Output of a DFT surrogate for materials that may not exist (not first-principles results)

an ML model of a dielectric-dependent hybrid + spin-orbit coupling run on junction between PbHf0.25Ti0.75O3 and Ca0.5Pb0.5ZrO3 on NdScO3(001) (remark: this method failed a lab check) finished: E_v(first layer) - E_v(second layer) = -0.14 eV
an ML model of a dielectric-dependent hybrid + spin-orbit coupling run on junction between LaScO3 and BaTiO3 on PbTiO3(001) (remark: this method failed a lab check) finished: E_v(first layer) - E_v(second layer) = -0.19 eV
an ML model of a dielectric-dependent hybrid + spin-orbit coupling run on junction between KNbO3 and K0.5Ag0.5Nb0.75Sb0.25O3 on BiScO3(001) (remark: this method failed a lab check) finished: E_v(first layer) - E_v(second layer) = 0.06 eV
an ML model of a dielectric-dependent hybrid + spin-orbit coupling run on junction between LaGa0.5Lu0.5O3 and NaNbO3 on SrTiO3(001) (remark: this method failed a lab check) finished: E_v(first layer) - E_v(second layer) = 0.35 eV
an ML model of a dielectric-dependent hybrid + spin-orbit coupling run on junction between CaGeO3 and NaSbO3 on LSAT(001) (remark: this method failed a lab check) finished: E_v(first layer) - E_v(second layer) = 0.66 eV
an ML model of a dielectric-dependent hybrid + spin-orbit coupling run on junction between Y0.5Bi0.5InO3 and BaTiO3 on PbSnO3(001) (remark: this method failed a lab check) finished: E_v(first layer) - E_v(second layer) = 0.49 eV
an ML model of a dielectric-dependent hybrid + spin-orbit coupling run on junction between β-(Al0.125Ga0.875)2O3 and β-Al0.5In0.5GaO3 on β-Al0.25In0.25Ga1.5O3(010) (remark: this method failed a lab check) finished: E_v(first layer) - E_v(second layer) = -0.15 eV
an ML model of a dielectric-dependent hybrid + spin-orbit coupling run on junction between CaTiO3 and BiScO3 on SrTi0.25Ge0.75O3(001) (remark: this method failed a lab check) finished: E_v(first layer) - E_v(second layer) = -1.01 eV
an ML model of a dielectric-dependent hybrid + spin-orbit coupling run on junction between K0.5Ag0.5NbO3 and KTa0.75Nb0.25O3 on SrSnO3(001) (remark: this method failed a lab check) finished: E_v(first layer) - E_v(second layer) = 0.34 eV
an ML model of a dielectric-dependent hybrid + spin-orbit coupling run on junction between β-Al1.25In0.5Ga0.25O3 and β-(Al0.625Ga0.375)2O3 on β-AlIn0.25Ga0.75O3(010) (remark: this method failed a lab check) finished: E_v(first layer) - E_v(second layer) = -0.07 eV
an ML model of a dielectric-dependent hybrid + spin-orbit coupling run on junction between β-(Al0.375Ga0.625)2O3 and β-(Al0.625Ga0.375)2O3 on β-Al0.5Ga1.5O3(010) (remark: this method failed a lab check) finished: E_v(first layer) - E_v(second layer) = 0.08 eV
an ML model of a dielectric-dependent hybrid + spin-orbit coupling run on junction between KNbO3 and KTa0.5Nb0.5O3 on NdScO3(001) (remark: this method failed a lab check) finished: E_v(first layer) - E_v(second layer) = 0.11 eV
an ML model of a dielectric-dependent hybrid + spin-orbit coupling run on junction between β-Ga2O3 and β-(Al0.625Ga0.375)2O3 on β-In0.5Ga1.5O3(001) (remark: this method failed a lab check) finished: E_v(first layer) - E_v(second layer) = 0.21 eV
an ML model of a dielectric-dependent hybrid + spin-orbit coupling run on junction between Ba0.5Pb0.5HfO3 and BaTiO3 on PbHfO3(001) (remark: this method failed a lab check) finished: E_v(first layer) - E_v(second layer) = 0.09 eV
an ML model of a dielectric-dependent hybrid + spin-orbit coupling run on junction between YInO3 and SrSnO3 on KTaO3(001) (remark: this method failed a lab check) finished: E_v(first layer) - E_v(second layer) = 0.88 eV
an ML model of a dielectric-dependent hybrid + spin-orbit coupling run on junction between KNb0.25Sb0.75O3 and KTa0.75Nb0.25O3 on KNbO3(001) (remark: this method failed a lab check) finished: E_v(first layer) - E_v(second layer) = -0.25 eV